Surrogate-model predictions for possibly hypothetical materials (not calculations).

Calculations on a (0001) slab of intermetallic Ba2Au17 in R-3m with ML-r2SCAN yield a surface formation energy of 0.82 J/m2.

With ML-r2SCAN+rVV10 on a learned potential's paths, we obtain for Ge migration by the vacancy mechanism in GeTe in Pnma (charge: 2, path: the easiest) a migration energy of 0.93 eV.

With ML-r2SCAN, we obtain for Sr3Fe4Cu2Si9 in P2 a bulk modulus B_0 of 94 GPa.

With ML-r2SCAN, we obtain for CuS3Br in Cmcm an ε_elec from r2SCAN of 6.57.

Calculations on amorphous Hf55Ti26Lu19 oxide with ML-r2SCAN with HSE06's shift (remark: a learned potential made the glass; this method failed a lab check) yield a predicted Tauc gap of 4.36 eV.

Calculations on CaAl2Te2O11 in C2/m with ML-r2SCAN yield a hole effective mass m_h* of 3.3 m_0.

Calculations on Hf7MgAg16P14Se2 in C2221 with ML-TASK yield a predicted band-gap energy of 0.67 eV.

With ML-r2SCAN, we obtain for a neutral Lu vacancy in LuHfOsB2 in P4/mbm (Lu-rich) a defect formation enthalpy ΔH_f of 4.42 eV.

Calculations on the MoP–Si(111) interface, with Ba segregation with ML-r2SCAN yield an interface energy of 0.96 J/m2.

Calculations on intermetallic Zr5VRu4 in P4/mmm with ML-r2SCAN yield a predicted band-gap energy of 0.00 eV.

With ML-r2SCAN, we obtain for a (11-20) slab of intermetallic Sc2NiGa2 in P31c an E_vac − E_F of 3.97 eV.

With ML-r2SCAN+rVV10, we obtain for the cesium zinc telluride Cs2Zn2Te3 in Cc a shear modulus of 10.8 GPa.

Calculations on a (210) slab of lanthanum manganese iridium antimonide La2MnIr3Sb4 in P-4m2 with ML-RPBE yield a CO adsorption energy (RPBE) of -1.71 eV.

Calculations on Re3Ti on amorphous HfO2 with 2 O/nm² between them with ML-r2SCAN (remark: a learned potential made the glass) yield a work per unit area to separate the interface without relaxation of 3.47 J/m2.

With ML-r2SCAN, we obtain for a (10-10) slab of BaY3Po6 in R3 an E_vac − E_F of 4.73 eV.

With an ML model of the study of a defect (r2SCAN, against HSE06's band edges), we obtain for a barium-for-indium substitution (BaIn) in lanthanum indium nitride LaInN2 in Pna21 (remark: further charges may be stable) a defect formation energy (DFE) with E_F at the center of the band gap, under defect-favoring growth conditions of 2.29 eV.

With ML-r2SCAN+rVV10, we obtain for trigonal CaI2(0001) on an orthorhombic TlF(100) substrate (remark: this method failed a lab check) an ideal work of separation of 0.19 J/m2.

With ML-r2SCAN+rVV10 with HSE06 band edges, we obtain for CuAu(101) on a SrF2(110) (fluorite type) substrate an electron Schottky barrier of 4.39 eV.

Calculations on the (021) surface of ScO5 in Cmcm with ML-r2SCAN+rVV10 yield a surface formation energy of 0.36 J/m2.

With ML-DD-RSH-CAM, we obtain for a hydrogen interstitial (H_i) in cesium zinc selenide Cs2ZnSe2 in Ibam (remark: further charges may be stable) an ε(+/0) − E_v of 2.58 eV.

With ML-r2SCAN with HSE06's shift, we obtain for a-Si15.8Y15.4Al9.3O40.4N19 (remark: a learned potential made the glass; this method failed a lab check) a predicted Tauc gap of 4.62 eV.

Calculations on a neutral oxygen vacancy (VO) in Be2Ge3O8 in P21/c (O-rich growth conditions) with ML-r2SCAN yield a defect formation enthalpy ΔH_f of 4.70 eV.

Calculations on the ML GaTe/Mg(0001) interface with ML-r2SCAN+rVV10 with HSE06 band edges (remark: this method failed a lab check) yield an electron Schottky barrier of 0.44 eV.

Calculations on amorphous Sn68W22Zn10 oxide with ML-r2SCAN+rVV10 (remark: a learned potential made the glass) yield a Young's modulus of 100 GPa.